Rough figures, taken from calculations and perturbed at random

According to approximate HSE06, a complex of C on the O sublattice and one C atom in place of a host O atom at nearest-neighbour separation in monoclinic Ga2O3 has a transition level for +2/+1 relative to the VBM of 3.09 eV.

According to approximate HSE06, the Mg_Hf-S_O pair in monoclinic HfO2 [P21/c] (remark: Mg_Hf–S_O(+4) may not be converged) has a ε(+4/+2) above the valence band maximum of 0.99 eV.

At the approximate HSE06 level, the 1NN complex of Ge on the Si sublattice with a vacancy left by a missing Si atom in silicon (remark: the host may rearrange around Ge_Si–v_Si(-2)) shows a -1/-2 level, VBM-referenced of 0.68 eV.

According to approximate HSE06, In at a Ge site paired with the Ge vacancy in germanium has a transition level above valence band (0/-1) of -0.31 eV.

At the approximate HSE06 level, the F_O-N_O pair in rutile GeO2 (remark: F_O–N_O(+6) may not be converged; F_O–N_O(+4) may not be converged; the host may rearrange around F_O–N_O(+6)) shows a ε(+6/+4) above the valence band maximum of 0.06 eV.

At the approximate HSE06 level, Si on La's site next to interstitial H in hexagonal La2O3 shows a 0/-2 level relative to the VBM of 4.95 eV.

At the approximate HSE06 level, a vacancy on the Si site paired with an O_i interstitial in 4H-SiC [P63mc] (remark: v_Si–O_i(0) can rearrange into a lower defect; v_Si–O_i can rearrange into a lower defect) shows a ε(0/-1) referenced to the valence band edge of 2.14 eV.

According to approximate HSE06, a complex of a vacancy on the O sublattice and the C_O substitutional defect at nearest-neighbour separation in corundum (Al2O3) has a thermodynamic charge transition level (+1/0) from the valence band of 4.67 eV.

According to approximate HSE06, Al in place of one Hf atom paired with F substituting for O in Hf0.5Zr0.5O2 in hafnia's polar orthorhombic form, with Hf and Zr in alternate (001) planes has a thermodynamic charge transition level (0/-1) from the valence band of 5.43 eV.